Surrogate-model predictions

formula  space group  system  theory  binding energy when E_F lies at the host's own trapped hole's level [eV]
polar orthorhombic HfO2  Pca21  complex of As in place of one Hf atom and an extra, interstitial F atom  ML-estimated HSE06  0.25